Surrogate-model predictions.

Compound; Method; Remark; Elastic modulus [GPa]
amorphous Sn61W27Mo12 oxide; ML-r²SCAN+rVV10; a learned potential made the glass; 81